LiWCl6 [P1] was studied in ML-r²SCAN+U+rVV10, where its effective hole mass equals 7.8 m_0.
the Ge<sub>0.75</sub>Si<sub>0.25</sub>/Sn<sub>0.09375</sub>Ge<sub>0.90625</sub> interface (substrate: Si<sub>0.75</sub>Ge<sub>0.25</sub>(001)) was studied in ML-HSE06+SOC (remark: this method failed a lab check), where its valence band discontinuity ΔE<sub>v</sub> (positive if higher in the first layer) equals -0.48 eV.
BaLaBiNiO<sub>6</sub> [P1, #1] was studied in ML-r²SCAN+U and HSE06, where its static relative permittivity equals 19.1.
Ti<sub>7</sub>WN<sub>8</sub> [Fm-3m, #225] was studied in ML-r²SCAN+rVV10, where its shear elastic modulus equals 197 GPa.
A neutral In vacancy in PdAu6In2 [C2/m] (In-rich) was studied in ML-r2SCAN meta-GGA, where its formation enthalpy equals 1.00 eV.
CaMoO4 [P1] (at 300 K) was studied in ML-r2SCAN meta-GGA, where its monoisotopic lattice thermal conductivity equals 1.72 W m-1 K-1.
Within ML-r2SCAN meta-GGA, Sb<sub>6</sub>AuIn<sub>5</sub> [Cmmm, #65] is found to have an unscreened plasma frequency of 5.11 eV.
Within ML-r²SCAN+rVV10, NaCr8Ag3Cl12 [Iba2] is found to have an electron band mass of 2.9 m_0.
K(110) on TiO2(110) (brookite structure) was studied in ML-r²SCAN+rVV10 with HSE06 band edges, where its electron barrier height equals 0.23 eV.
a-Si<sub>0.69</sub>Y<sub>0.31</sub>O<sub>1.845</sub> was studied in ML-r²SCAN+rVV10 (remark: a learned potential made the glass), where its modulus of elasticity equals 79 GPa.
CrGe<sub>7</sub>S<sub>16</sub> [P-6m2, #187] was studied in ML-HSE06+D3, where its formation energy per atom equals -0.31 eV/atom.
Within ML-r2SCAN meta-GGA, Sn<sub>2</sub>O<sub>3</sub> (tin sesquioxide) [R-3, #148] is found to have a predicted VBM–CBM gap of 2.75 eV.
the MAX-phase Ti<sub>2</sub>AlN (10-10)/rhombohedral NaTmS<sub>2</sub> (10-14) interface was studied in ML-r²SCAN+rVV10 with HSE06 band edges (remark: this method failed a lab check; 4f levels left out), where its electron barrier height equals 0.50 eV.
Within ML-r2SCAN meta-GGA, Pd<sub>7</sub>AuAs<sub>2</sub> [I4/mmm, #139] is found to have a bulk modulus of 159 GPa.
Ba<sub>24</sub>Sr<sub>7</sub>SnO<sub>32</sub> [R3m, #160] was studied in ML-r²SCAN and HSE06, where its static relative permittivity equals 34.3.
the Ge<sub>0.03125</sub>Si<sub>0.96875</sub>/Ge<sub>0.21875</sub>Si<sub>0.78125</sub> interface (substrate: GaAs(001)) was studied in ML-HSE06+SOC (remark: this method failed a lab check), where its conduction band discontinuity ΔE<sub>c</sub> (positive if higher in the second layer) equals 0.15 eV.
Within ML-HSE06 hybrid DFT, CaZnAs [C2/m, #12] is found to have a predicted VBM–CBM gap of 0.86 eV.
Within ML-DD-RSH-CAM, a substitutional chlorine impurity at the oxygen site in Sr<sub>2</sub>Al<sub>2</sub>O<sub>5</sub> [Ima2, #46] (remark: further charges may be stable) is found to have an acceptor ionization energy (0/-) of 5.54 eV.
MoPt<sub>2</sub>Si<sub>3</sub> in contact with c-BN (001) was studied in ML-r²SCAN with HSE06 band edges (remark: this method failed a lab check), where its electron barrier height equals 3.09 eV.
Within ML-r2SCAN meta-GGA, SrRhSn<sub>3</sub> [I4mm, #107] is found to have a formation energy per atom of -0.59 eV/atom.
a (10-1)-oriented CsPrCdTe<sub>3</sub> surface [P1, #1] was studied in ML-r2SCAN meta-GGA (remark: 4f levels left out), where its ionization energy equals 4.39 eV.
TaV<sub>2</sub>SbSe<sub>8</sub> [Pm, #6] was studied in ML-r²SCAN+rVV10, where its bulk modulus equals 36.0 GPa.
a (01-18)-oriented Ni<sub>4</sub>Si surface [R-3m, #166] was studied in ML-RPBE, where its DFT (RPBE) adsorption energy for O* equals 0.09 eV.
Within ML-r2SCAN meta-GGA, amorphous Al31Ge11Te29Se29 (remark: a learned potential made the glass) is found to have a total dielectric constant (electronic + ionic) of 12.5.